Estimated by a model fitted to DFT

[ML-estimated HSE06] quartz (SiO2) (P3221), Re atom occupying a Si site next to a vacancy on the O site: binding energy evaluated at the conduction band's bottom = 1.73 eV
[ML-HSE06] bixbyite Sc2O3, complex of a nitrogen atom occupying an oxygen site and a W_Sc substitution (remark: shallow levels aren't counted): +2/+1 thermodynamic level (from VBM) = 2.94 eV
[estimated HSE06] 4H-SiC, S_C-Cr_i pair: association energy for S_C(+2) + Cr_i(0) → S_C–Cr_i(+2) = 0.27 eV
[ML-estimated r2SCAN] zinc-blende ZnS, Cl_int carrying total charge +3: migration barrier = 1.27 eV